# Output of a DFT surrogate for materials that may not exist (not first-principles results)

| crystal | symmetry | theory | remark | result |
|---|---|---|---|---|
| F₄Mn₄CN₂I | Pnc2, no. 30 | ML-r2SCAN | - | volume magnetization μ0M 0.001 T |
| Ir2Ta3B3 | P4/mbm | ML-r2SCAN | - | density of states at the Fermi energy 0.429 per eV per atom |
| Cu₃Zn₂Sr₂ | C2/m, no. 12 | ML-r2SCAN | - | mean sound velocity vm 2.20 km s⁻¹ |
| Ag2MnGeS4 | Pmn21 | ML-r2SCAN | - | energy separation to the next conduction band of the same spin 0.38 eV |
| MoPa₃K₄O₁₂ | P1̄, no. 2 | ML-r²SCAN+U shifted to the HSE06 gap | - | zero-frequency electronic refractive index 2.05 |
| P-6m2 WC(10-10) on P63/mmc WS2(0001) | - | ML-r²SCAN+rVV10 with HSE06 band edges | this method failed a lab check | hole barrier height 0.37 eV |
| Hg₄Cu₁₆ScLa₃ | P6/mmm, no. 191 | ML-r2SCAN | - | CIELAB lightness 80.4 |
| SnTa₆P | Pm3̄, no. 200 | ML-r2SCAN | - | intensity reflection coefficient at 550 nm 55.2 % |